| Formula | Symmetry | Functional | E_form [eV/atom] |
|---|---|---|---|
| Sb4TeSe5 | Pbcm, orthorhombic | ML-r2SCAN+rVV10 | -0.23 |
| Zr5MnBi3 | P63/mcm | ML-r²SCAN | -0.41 |